All results below come from a machine-learned surrogate that estimates what the named method would give; none is a calculation or measurement. Some random noise has been added.

If ML-HSE06 is used for Ru at an interstitial site directly beside the Ni interstitial in SnO2, the resulting pair binding energy (neutral charge states, negative if unbound) is -0.2 eV.
With the ML-r2SCAN+rVV10 functional, the relaxed interfacial work of separation for rutile-type IrO2(100) covered first with 7.1e14 S atoms per square centimetre and then with Ag(111) (remark: this method has passed no lab check, and failed one on pairs that react) works out to 1.57 J/m2.
The ML-HSE06 number for the defect binding energy (pair and separate parts all uncharged, positive means bound) of the nearest-neighbour pair of an interstitial Zn atom and substitutional Mg on the Ge site in SiGe, ordered as zinc blende (the real alloy is random) is 2.50 eV.
Modelling Ta at a site normally held by Ge in the first coordination shell of Co occupying one Ge site in SiGe (F-43m) with ML-HSE06, one finds that the complex binding energy (sum of the two neutral formation energies minus that of the neutral pair) is about 1.7 eV.
ML-HSE06 predicts the defect-pair binding energy (all species neutral, positive for attraction) for a complex of Fe at a site normally held by Ge and a single Cr atom replacing Ge at nearest-neighbour separation in Ge to be 1.8 eV.
Here the pair dissociation energy (energy needed to split the neutral pair into isolated neutral defects) for θ-Al2O3 with the Mn_i defect sitting right next to the As_O substitutional defect is given by ML-HSE06 as about 4.63 eV.
In the ML-r2SCAN description of a single S atom replacing Ge at the plane of contact between Mo3Si and Ge(001) (remark: an idealized interface), the minimum segregation energy (interface minus semiconductor interior, at the most favourable site) is about -2.9 eV.
The ML-r2SCAN+rVV10 number for the relaxed work of separation (impurity left on the energetically preferred surface) of the Cu3Au(111)/fluorite-type CaF2(111) interface with an amount of Cl equivalent to 0.38 ML (remark: this method failed a lab check: a work of adhesion's change between two substrates) is about 0.2 J/m².
Note on an interstitial Sc atom at the PdSn/Si(111) interface (remark: an idealized interface): segregation energy (minimum dopant energy over interface sites minus its energy within the semiconductor) with ML-r2SCAN is -2.2 eV.
For a complex of the Ni interstitial and the Pd_i defect at nearest-neighbour separation in bulk 2H-WS2, the complex binding energy (sum of the two neutral formation energies minus that of the neutral pair) at the ML-HSE06 level of theory is about 0.7 eV.
Using ML-r2SCAN, we find that the segregation energy for a single Li interstitial at the interface of Si(001) with an overlayer of WSi2 (remark: an idealized interface) is -1.19 eV.
For the relaxed work of separation (impurity left on the energetically preferred surface) for an interface holding Cl at a dose of 5.3e14 cm^-2 between CuAu(101) and Ti-ended aluminium diboride-type TiB2(0001) (remark: not checked against measurements), the ML-r2SCAN value is 0.7 J/m².
For the Nb interstitial where CaAl2 meets Si(111) (remark: an idealized interface), the energy of segregation (dopant at the optimal interface site minus dopant in the semiconductor) expected from ML-r2SCAN is about -1.23 eV.
In this work, the binding energy (energy released when two neutral defects form a neutral pair) for the nearest-neighbour configuration of Mg on the Ge sublattice and one W atom in place of a host Si atom in SiGe at the ML-HSE06 level is 2.1 eV.
For the overall cluster binding energy (all species neutral, positive when more stable than the fully separated parts) for a single Se3SnV defect in Si, the ML-HSE06 value is about 7.8 eV.
At the ML-HSE06 level, the pair stabilization energy (energy saved by combining two neutral defects into a neutral complex) for the 1NN complex of a vacancy on the Si sublattice with the Cu_N substitutional defect in Si2N2O is 7.5 eV.
